Surrogate-model predictions

1. Fm-3m InTe(100) on P63/mmc Zr(0001): surrogate r²SCAN+rVV10 work per unit area to separate the interface into two free surfaces 2.38 J m⁻²
2. Fm-3m ErSb(100) on Pnma MoGe2(001): surrogate r²SCAN+rVV10 work per unit area to separate the interface into two free surfaces 1.84 J m⁻²
3. orthorhombic ditungsten carbide (101)/tetragonal lutetium phosphate (100) interface: surrogate r²SCAN+rVV10 (remark: this method failed a lab check: work of separation) work per unit area to separate the interface into two free surfaces 1.5 J m⁻²
4. orthorhombic nickel monosilicide (011)/tetragonal indium(110) interface: surrogate r²SCAN+rVV10 work per unit area to separate the interface into two free surfaces 1.67 J m⁻²
5. P63/mmc Os(10-10) on P21/m In6S7(001): surrogate r²SCAN+rVV10 (remark: this method failed a lab check: work of separation) work per unit area to separate the interface into two free surfaces 2.11 J m⁻²
6. I41md NbAs(001) on Pnma ZrPtGe(100): surrogate r²SCAN+rVV10 work per unit area to separate the interface into two free surfaces 4.2 J m⁻²
7. cerium(001)/α-cristobalite-structured silica(001): surrogate r²SCAN+rVV10 (remark: this method failed a lab check: a work of adhesion's change between two substrates) reversible work per unit area to separate the interface into two free surfaces 2.88 J m⁻²
8. cubic LaMg3(111)/rhombohedral CaSnF6(01-12) interface: surrogate r²SCAN+rVV10 (remark: this method failed a lab check: work of separation) work per unit area to separate the interface into two free surfaces 3.3 J m⁻²
9. hexagonal titanium(0001)/rhombohedral La2GeI2(0001) interface: surrogate r²SCAN+rVV10 (remark: this method failed a lab check: work of separation) work per unit area to separate the interface into two free surfaces 0.74 J m⁻²
10. tetragonal CuAu(001)/cubic tantalum(110) interface: surrogate r²SCAN+rVV10 work per unit area to separate the interface into two free surfaces 4.06 J m⁻²
11. hexagonal strontium(10-10)/rhombohedral KPrS2(0001) interface: surrogate r²SCAN+rVV10 (remark: this method failed a lab check: work of separation) work per unit area to separate the interface into two free surfaces 0.59 J m⁻²
12. hexagonal Hf5Ge3(10-11)/cubic cobalt aluminide (110) interface: surrogate r²SCAN+rVV10 work per unit area to separate the interface into two free surfaces 3.32 J m⁻²
13. F-43m TiPtGe(100) on I4/mcm TlInSe2(211): surrogate r²SCAN+rVV10 work per unit area to separate the interface into two free surfaces 1.3 J m⁻²
14. P63/mmc Ti(0001) on P-3m1 CaZn2P2(10-11): surrogate r²SCAN+rVV10 (remark: this method failed a lab check: work of separation) work per unit area to separate the interface into two free surfaces 2.29 J m⁻²
15. monoclinic CuAl(001)/titanium disilicide (001) [Cmcm] interface: surrogate r²SCAN+rVV10 work per unit area to separate the interface into two free surfaces 2.7 J m⁻²
16. monoclinic Pd7Se2(001)/titanium dioxide (101) [I41/amd] interface: surrogate r²SCAN+rVV10 (remark: this method failed a lab check: work of separation) work per unit area to separate the interface into two free surfaces 0.69 J m⁻²
17. Fd-3m LaPt2(100) on Fd-3m Ge(110): surrogate r²SCAN+rVV10 (remark: this method failed a lab check: work of separation) work per unit area to separate the interface into two free surfaces 2.3 J m⁻²
18. Ag(111) on B-ended ScB2(0001) (aluminium diboride structure): surrogate r²SCAN+rVV10 (remark: this method has passed no lab check, and failed one on pairs that react) reversible work per unit area to separate the interface into two free surfaces 2.86 J m⁻²
19. orthorhombic ruthenium diboride (110)/hexagonal scandium diboride (0001) interface: surrogate r²SCAN+rVV10 work per unit area to separate the interface into two free surfaces 4.59 J m⁻²
20. hexagonal strontium(10-10)/orthorhombic Cs2P3(111) interface: surrogate r²SCAN+rVV10 (remark: this method failed a lab check: work of separation) work per unit area to separate the interface into two free surfaces 0.5 J m⁻²
21. cobalt aluminide (110)/Hf-terminated strontium hafnate (101): surrogate r²SCAN+rVV10 (remark: this method failed a lab check: a work of adhesion's change between two substrates) reversible work per unit area to separate the interface into two free surfaces 1.72 J m⁻²
22. nickel(001)/zinc metatitanate (0001): surrogate r²SCAN+rVV10 (remark: this method failed a lab check: a work of adhesion's change between two substrates) reversible work per unit area to separate the interface into two free surfaces 1.36 J m⁻²
23. cubic barium fluoride (111)/trigonal Ba5Nb4O15(0001) interface: surrogate r²SCAN+rVV10 work per unit area to separate the interface into two free surfaces 0.43 J m⁻²
24. cubic HfIr3(100)/orthorhombic strontium zirconate (010) interface: surrogate r²SCAN+rVV10 (remark: this method failed a lab check: work of separation) work per unit area to separate the interface into two free surfaces 2.88 J m⁻²
25. tetragonal pentatungsten trisilicide (101)/rhombohedral Ti5Al2C3(0001) interface: surrogate r²SCAN+rVV10 work per unit area to separate the interface into two free surfaces 4.55 J m⁻²
26. rhombohedral RbSmS2(0001)/rhombohedral TlErS2(0001) interface: surrogate r²SCAN+rVV10 work per unit area to separate the interface into two free surfaces 0.77 J m⁻²
27. P63/mmc Tm(10-11) on R-3m RbNdO2(0001): surrogate r²SCAN+rVV10 (remark: this method failed a lab check: work of separation) work per unit area to separate the interface into two free surfaces 0.42 J m⁻²
28. cubic TmAu(111)/hexagonal lithium arsenide (0001) interface: surrogate r²SCAN+rVV10 (remark: this method failed a lab check: work of separation) work per unit area to separate the interface into two free surfaces 1.2 J m⁻²
29. tetragonal titanium aluminide (001)/tetragonal Hf3Te2(001) interface: surrogate r²SCAN+rVV10 work per unit area to separate the interface into two free surfaces 1.82 J m⁻²
30. cubic SrPd2(110)/hexagonal tungsten carbide (10-11) interface: surrogate r²SCAN+rVV10 work per unit area to separate the interface into two free surfaces 3.39 J m⁻²
31. orthorhombic Pb2OClF(010)/cubic rubidium germanium iodide (110) interface: surrogate r²SCAN+rVV10 work per unit area to separate the interface into two free surfaces 0.23 J m⁻²
32. cubic Ti3AlC(100)/cubic ruthenium aluminide (110) interface: surrogate r²SCAN+rVV10 work per unit area to separate the interface into two free surfaces 4.27 J m⁻²